Rough figures, taken from calculations and perturbed at random

At the approximate HSE06 hybrid DFT level, Sr on the Hf site in ferroelectric orthorhombic HfO2 shows an ε(0/−2) − Ev of 0.4 eV.